Estimated by a model fitted to DFT

## Im-3m Cr(111) on Fm-3m TiC(100)
ML-predicted r2SCAN+rVV10 results
work of separation: 3.1 J/m²

## cubic YSe(100) on a cubic InP(100) substrate
ML-predicted r2SCAN+rVV10 results
remark: this method failed a lab check: work of separation
work of separation: 1.3 J/m²

## Fm-3m Ca(110) on P63/mmc YCuO2(11-20)
ML-predicted r2SCAN+rVV10 results
remark: this method failed a lab check: work of separation
work of separation: 1.3 J/m²

## cubic TiRu(100) on a cubic SrMg(100) substrate
ML-predicted r2SCAN+rVV10 results
work of separation: 3.2 J/m²

## I4/mmm Mn2Au(103) on Ibam Na3AgO2(011)
ML-predicted r2SCAN+rVV10 results
remark: this method failed a lab check: work of separation
work of separation: 1.6 J/m²

## Ca(001) on Co-ended CoSi(111) (FeSi structure)
ML-predicted r2SCAN+rVV10 results
remark: this method has passed no lab check, and failed one on pairs that react
work of separation: 2.4 J/m²

## tetragonal Ta2B(101) on a δ-ZnCl2(100) substrate
ML-predicted r2SCAN+rVV10 results
remark: this method failed a lab check: work of separation
work of separation: 2 J/m²

## I4/mcm Zr2Ni(110) on P42/mnm IrO2(101)
ML-predicted r2SCAN+rVV10 results
work of separation: 6.6 J/m²

## monoclinic Ni5Ge3(100) on a tetragonal TaTe4(100) substrate
ML-predicted r2SCAN+rVV10 results
work of separation: 1.7 J/m²

## C15 YNi2(110) on a monoclinic MgWO4(110) substrate
ML-predicted r2SCAN+rVV10 results
remark: this method failed a lab check: work of separation
work of separation: 2.5 J/m²

## rock-salt LiI(111) on a monoclinic In2Ge2O7(010) substrate
ML-predicted r2SCAN+rVV10 results
work of separation: 1.2 J/m²

## tetragonal Nb3Si2(110) on a tetragonal InGaP2(100) [zincblende (110)] substrate
ML-predicted r2SCAN+rVV10 results
remark: this method failed a lab check: work of separation
work of separation: 3 J/m²

## Fd-3m C(110) on Fm-3m BaS(100)
ML-predicted r2SCAN+rVV10 results
work of separation: 0.8 J/m²

## fcc Pt(100) on a TiO2(101) (P42/mnm) substrate
ML-predicted r2SCAN+rVV10 results
remark: this method failed a lab check: work of separation
work of separation: 1.6 J/m²

## cubic TmAu(100) on a ferroelectric orthorhombic HfO2(110) substrate
ML-predicted r2SCAN+rVV10 results
remark: this method failed a lab check: work of separation
work of separation: 2.2 J/m²

## P4/nmm ZrS(001) on R-3m Sr3V2O8(01-12)
ML-predicted r2SCAN+rVV10 results
remark: this method failed a lab check: work of separation
work of separation: 1 J/m²

## orthorhombic antiperovskite Sr3SiO(100) on a cubic CuI(110) substrate
ML-predicted r2SCAN+rVV10 results
work of separation: 0.6 J/m²

## R-3 BiI3(0001) on Pmn21 Ag3AsS4(010)
ML-predicted r2SCAN+rVV10 results
work of separation: 0.2 J/m²

## cubic AlAs(100) on a trigonal BaMg2Sb2(0001) substrate
ML-predicted r2SCAN+rVV10 results
work of separation: 1.1 J/m²

## rhombohedral B6As(10-11) on a scheelite-type SrZnF4(112) substrate
ML-predicted r2SCAN+rVV10 results
work of separation: 2.2 J/m²

## rhombohedral RbNdSe2(10-14) on a hexagonal Na3P(10-10) substrate
ML-predicted r2SCAN+rVV10 results
work of separation: 0.5 J/m²

## perovskite Ti3AlC(111) on a tetragonal TaP(101) substrate
ML-predicted r2SCAN+rVV10 results
work of separation: 3.9 J/m²

## MAX-phase Ti2AlN(0001) on an orthorhombic Fe3C(010) substrate
ML-predicted r2SCAN+rVV10 results
work of separation: 4.9 J/m²

## Pm-3m VIr3(111) on P212121 BaSiO3(001)
ML-predicted r2SCAN+rVV10 results
remark: this method failed a lab check: work of separation
work of separation: 1.2 J/m²